Neural-network predictions for real and hypothetical materials (not simulated directly)

When monolayer ZrSe2/W (110) is calculated with ML-r2SCAN+rVV10, the unrelaxed work of separation is 1.8 J/m².